| compound | symmetry | case | functional | remark | result |
|---|---|---|---|---|---|
| Mg2TaTcSnO8 | P2/c | - | ML-HSE | - | predicted band gap E_g 2.30 eV |
| Sm4SeS3 | C2/m | - | ML-HSE | 4f levels left out | predicted band gap E_g 0.00 eV |
| AgAl2O(BO3)2 | C2 | (22-1) surface, from the bulk band edges | ML-HSE | - | VBM depth below vacuum 8.11 eV |
| Bi2Co2AgZn5 | P4/mbm | cobalt–zinc anti-site defect pair, charge: 0 | ML-r²SCAN | - | energy cost of swapping two nearby atoms 0.22 eV |
| largely disordered MoSr/HfSiO4, with 7 interfacial O atoms per nm² | - | - | ML-r²SCAN | a learned potential made the glass | unrelaxed interfacial separation energy per unit area 2.31 J m-2 |
| Ge covered by Ge0.6In0.4O1.8 | - | - | ML-r²SCAN with hybrid band edges | a learned potential made the glass; this method failed a lab check | ΔE_c (insulator relative to the semiconductor) 0.10 eV |
| Y6Sc3In10Ga5O36 | Ia-3d | - | ML-r²SCAN | - | average linear thermal expansion coefficient at 300 K 7.8 ×10⁻⁶ K⁻¹ |
| MgAl2V18Co3 | I4/mmm | - | ML-r²SCAN | - | unscreened plasma frequency 2.26 eV |
| Si0.5625Ge0.4375/Si0.53125Ge0.46875 on GaAs(110) | - | - | ML-HSE06 + spin-orbit coupling | this method failed a lab check | VBO (first layer relative to the second layer) -0.01 eV |
| Ho3Mn3Ga2Si | P-62m | neutral Si vacancy defect (v(Si)), Si-rich | ML-r²SCAN | - | formation enthalpy 3.09 eV |
| Mg2MnTaO6 | P21/m | (20-1) surface | ML-r²SCAN | - | VBM depth below vacuum 5.31 eV |
| PbBi4S7 | C2/m | V on Pb's site | ML-r²SCAN+rVV10 with HSE06 band edges | further charges may be stable | acceptor ionization energy (−/0) 1.49 eV |